Surrogate-model predictions

1. film of iridium(100) on Ba3GeO(010): surrogate r2SCAN+rVV10 (remark: this method failed a lab check: work of separation) work of separation 1.93 J/m²
2. film of cuprous chromite (1-102) on tellurium(10-10): surrogate r2SCAN+rVV10 work of separation 0.58 J/m²
3. gold(001) in contact with Co-terminated cobalt monosilicide (111): surrogate r2SCAN+rVV10 (remark: this method has passed no lab check, and failed one on pairs that react) work of separation 2.63 J/m²
4. film of SrTl(110) on lead chlorofluoride (001): surrogate r2SCAN+rVV10 (remark: this method failed a lab check: work of separation) work of separation 0.85 J/m²
5. Fm-3m Ir(100) on P63/mmc La(0001): surrogate r2SCAN+rVV10 work of separation 4.73 J/m²
6. C2/m TaTe2(20-1) on Pm-3m PrHg(111): surrogate r2SCAN+rVV10 work of separation 1.43 J/m²
7. film of dimolybdenum nitride (001) on cubic strontium zirconate (100): surrogate r2SCAN+rVV10 (remark: this method failed a lab check: work of separation) work of separation 2.59 J/m²
8. In(101) on Ta2O5(100) (B-type pentoxide structure): surrogate r2SCAN+rVV10 (remark: this method failed a lab check: a work of adhesion's change between two substrates) work of separation 0.54 J/m²
9. film of TiW(110) [bcc (110)] on tantalum arsenide (001): surrogate r2SCAN+rVV10 work of separation 4.81 J/m²
10. film of Ho2O2Se(0001) on strontium indate (101): surrogate r2SCAN+rVV10 work of separation 1.07 J/m²
11. film of dysprosium(0001) on Ti2GaC(0001): surrogate r2SCAN+rVV10 work of separation 3.21 J/m²
12. film of niobium(110) on nickel antimonide (10-11): surrogate r2SCAN+rVV10 work of separation 3.31 J/m²